Estimated by a model fitted to DFT

formula  theory  remark  work of separation [J/m²]
HoRh(111) [Pm-3m] deposited on Er(0001) [P63/mmc]  surrogate r2SCAN+rVV10  -  3.27
Yb(110) [Fm-3m] deposited on Dy2O3(110) [Ia-3]  surrogate r2SCAN+rVV10  this method failed a lab check: work of separation  1.58
Pm-3m CoGa(110) on Fm-3m HfO2(111)  surrogate r2SCAN+rVV10  this method failed a lab check: work of separation  0.65
TaN(10-10) [P-6m2] deposited on TaRuSb(100) [F-43m]  surrogate r2SCAN+rVV10  this method failed a lab check: work of separation  1.66
SrGa2Te4(010) [Cccm] deposited on AgInSe2(101) [I-42d]  surrogate r2SCAN+rVV10  -  0.4
HoAs(100) [Fm-3m] deposited on In(101) [I4/mmm]  surrogate r2SCAN+rVV10  -  0.88
YSi2(10-10) [P6/mmm] deposited on UO3(110) [Pm-3m]  surrogate r2SCAN+rVV10  this method failed a lab check: work of separation  1.21
Sr2Nb2O7(010) [Cmc21] deposited on CuSbS2(001) [Pnma]  surrogate r2SCAN+rVV10  -  0.34
Fd-3m LuIr2(111) on P63/mmc Mo2GaC(0001)  surrogate r2SCAN+rVV10  -  5.52
P-31m Ta2N(0001) on P63mc BeO(0001)A  surrogate r2SCAN+rVV10  this method failed a lab check: work of separation  3.57
Tc(10-10) [P63/mmc] deposited on Ti2N(111) [P42/mnm]  surrogate r2SCAN+rVV10  -  4.82
TiSi2(001) [Fddd] deposited on YB6(110) [Pm-3m]  surrogate r2SCAN+rVV10  -  2.98